Formula & Symmetry & Theory & Splitting between the top valence band and the next same-spin band [eV] \\
\hline
tetragonal LaMoO2Cl2 & #99 & ML-r2SCAN+U & 0.083 \\
Gd2Ti4O11 & P-1 & ML-r2SCAN+U & 0.016 \\